These calculated values have been blurred a little, so none is exact

| Formula | Space group | System | Theory | Remark | Result |
|---|---|---|---|---|---|
| alpha-quartz SiO<sub>2</sub> | P3<sub>2</sub>21, No. 154 | Hf-vacancy pair (HfSi–VSi) | approximate HSE | Hf_Si–v_Si can rearrange into a lower defect | binding energy E<sub>b</sub> (> 0 is attractive) for (Hf<sub>Si</sub>-V<sub>Si</sub>)<sup>×</sup> from Hf<sub>Si</sub><sup>×</sup> + V<sub>Si</sub><sup>×</sup> 1.98 eV |
| diamond cubic Si | Fd-3m | Ga on Si's site next to In on Si's site | approximate HSE | - | binding energy E<sub>b</sub> (> 0 is attractive) for neutral defects 1.08 eV |